crystal  space group  functional  plasmonic quality −ε1/ε2 at 633 nm
Al$_{3}$AuCuGa$_{3}$Pt  P$\bar{6}$, hexagonal  ML-r2SCAN meta-GGA  0.41
LuNb3Si3W  P6/mmm  ML-r2SCAN meta-GGA  0.01
Cu$_{7}$FeHfSiZn$_{2}$  Pbam, orthorhombic  ML-r2SCAN meta-GGA  0.34
Ca$_{4}$Cu$_{2}$In$_{2}$Pd  C2/m, monoclinic  ML-r2SCAN meta-GGA  0.78
Au$_{2}$Bi$_{6}$Pd  P$\bar{3}$1m, trigonal  ML-r2SCAN+rVV10  0.78
Ge$_{2}$Hg$_{20}$La  Fd$\bar{3}$m, cubic  ML-r2SCAN meta-GGA  0.42
Pd$_{3}$Si$_{2}$Zn  P4/mmm, tetragonal  ML-r2SCAN meta-GGA  0.47
ScSnTiV  Pmmm, orthorhombic  ML-r2SCAN meta-GGA  0.00
Ca2Ta10In3Ag6Sn8  P-3m1  ML-r2SCAN meta-GGA  0.00
CaCdPd$_{2}$  P6$_{3}$/mmc, hexagonal  ML-r2SCAN meta-GGA  0.59
CaCu$_{3}$Ni$_{2}$  P6/mmm, hexagonal  ML-r2SCAN meta-GGA  0.30
Hf$_{4}$MoPdY$_{2}$  Fmm2, orthorhombic  ML-r2SCAN meta-GGA  0.10
BaCaFeNi  Amm2, orthorhombic  ML-r2SCAN meta-GGA  0.09
CN$_{2}$Sc$_{4}$Si  P$\bar{6}$m2, hexagonal  ML-r2SCAN meta-GGA  0.03
Al$_{4}$Au$_{24}$Ba$_{2}$CaZn$_{2}$  P4mm, tetragonal  ML-r2SCAN meta-GGA  1.11
Mg2Cu2SnB2  Fmmm  ML-r2SCAN meta-GGA  0.40
Ag$_{4}$InY  Im$\bar{3}$m, cubic  ML-r2SCAN meta-GGA  0.65
AgIn$_{5}$  Cm, monoclinic  ML-r2SCAN meta-GGA  1.88
PdS6Ir  P4/mmm  ML-r2SCAN meta-GGA  0.05
Co$_{5}$SeV$_{4}$  P4/mmm, tetragonal  ML-r2SCAN meta-GGA  0.00
NiRuSc$_{4}$  P4/mmm, tetragonal  ML-r2SCAN meta-GGA  0.08
MgHfTaIn  P4/nmm  ML-r2SCAN meta-GGA  0.15
AuPtZn$_{2}$Zr  P4/nmm, tetragonal  ML-r2SCAN meta-GGA  0.35
Ca$_{3}$Rh$_{2}$Si$_{4}$  C2/m, monoclinic  ML-r2SCAN meta-GGA  0.08
CaRhSi2  Cmcm  ML-r2SCAN meta-GGA  0.31
Au$_{3}$BiLa$_{3}$Mg$_{2}$  Amm2, orthorhombic  ML-r2SCAN meta-GGA  0.11
Nb3AlCo3Mo6W6  R-3m  ML-r2SCAN meta-GGA  0.03
CaPtSb  Pnma, orthorhombic  ML-r2SCAN meta-GGA  0.02
Al$_{9}$Cu$_{2}$Y  I4$_{1}$/amd, tetragonal  ML-r2SCAN meta-GGA  0.93
GaHf$_{5}$Rh$_{4}$  P4/mmm, tetragonal  ML-r2SCAN meta-GGA  0.28
Ba$_{3}$In$_{4}$  Immm, orthorhombic  ML-r2SCAN meta-GGA  0.08
Er3Pt4  R-3  ML-r2SCAN meta-GGA  0.11